Approximate values: calculated results with some random noise added.

Q: What is the approximate HSE06 pairing energy (> 0 is attractive) for n-type limit, E<sub>F</sub> = E<sub>c</sub> for a pair made of Ti substituting for Si and F substituting for C in 4H-SiC? A: about 2.23 eV.
When a pair made of Sr substituting for Hf and C substituting for O in ordered Hf<sub>0.5</sub>Zr<sub>0.5</sub>O<sub>2</sub> (No. 7, alloy in an ordered configuration) is treated with approximate HSE06, the pairing energy (> 0 is attractive) for (C<sub>O</sub>-Sr<sub>Hf</sub>) (q = -4) formed from C<sub>O</sub> (q = -2) + Sr<sub>Hf</sub> (q = -2) is -1.27 eV.
The value we adopt for the approximate HSE06 pairing energy (> 0 is attractive) for (S<sub>O</sub>-S<sub>O</sub>) (q = 0) formed from S<sub>O</sub> (q = 0) + S<sub>O</sub> (q = 0) of a pair made of S substituting for O and S substituting for O in monoclinic HfO<sub>2</sub> (No. 14) (remark: a level of S_O–S_O may be missing) is 0.2 eV.
Note on a pair made of an interstitial H atom and Cl substituting for O in beta-Ga<sub>2</sub>O<sub>3</sub>: pairing energy (> 0 is attractive) for (Cl<sub>O</sub>-H<sub>i</sub>) (q = +2) formed from Cl<sub>O</sub> (q = +1) + H<sub>i</sub> (q = +1) with approximate r2SCAN is -0.1 eV.
What does approximate HSE06 give for the pairing energy (> 0 is attractive) for E<sub>F</sub> = E<sub>v</sub> + E<sub>g</sub>/2 of a pair made of Ga substituting for In and Al substituting for In in bixbyite In<sub>2</sub>O<sub>3</sub>? about 0.0 eV.
Note on a pair made of Hf substituting for Zr and Al substituting for Zr in monoclinic ZrO<sub>2</sub> (No. 14) (remark: the host may rearrange around Al_Zr–Hf_Zr(+1); the host may rearrange around Al_Zr(+1)): pairing energy (> 0 is attractive) for (Al<sub>Zr</sub>-Hf<sub>Zr</sub>) (q = +1) formed from Al<sub>Zr</sub> (q = +1) + Hf<sub>Zr</sub> (q = 0) with approximate HSE06 is -0.32 eV.
Applied to a pair made of Sb substituting for Ge and F substituting for O in rutile GeO<sub>2</sub> (No. 136), approximate PBE0 gives the pairing energy (> 0 is attractive) for (F<sub>O</sub>-Sb<sub>Ge</sub>) (q = +2) formed from F<sub>O</sub> (q = +1) + Sb<sub>Ge</sub> (q = +1) as -0.2 eV.
Here the pairing energy (> 0 is attractive) for E<sub>F</sub> = E<sub>v</sub> + E<sub>g</sub>/2 for an oxygen–lanthanum divacancy in hexagonal La<sub>2</sub>O<sub>3</sub> is given by approximate HSE06 as 1.29 eV.
According to approximate r2SCAN, the pairing energy (> 0 is attractive) for (Ga<sub>In</sub>-V<sub>In</sub>) (q = 0) formed from Ga<sub>In</sub> (q = 0) + V<sub>In</sub> (q = 0) for Ga on In's site next to a vacancy of In in bixbyite In2O3 (Ia-3) equals about 0.3 eV.
Approximate PBE0 predicts the pairing energy (> 0 is attractive) for (Si<sub>Hf</sub>-V<sub>Zr</sub>) (q = -1) formed from Si<sub>Hf</sub> (q = 0) + V<sub>Zr</sub> (q = -1) for a pair made of a Zr vacancy and Si substituting for Hf in ordered Hf<sub>0.5</sub>Zr<sub>0.5</sub>O<sub>2</sub> (No. 7, alloy in an ordered configuration) (remark: the host may rearrange around Si_Hf–v_Zr(-1); Si_Hf–v_Zr can rearrange into a lower defect; the host may rearrange around v_Zr(-1); v_Zr can rearrange into a lower defect) to be about 1.11 eV.
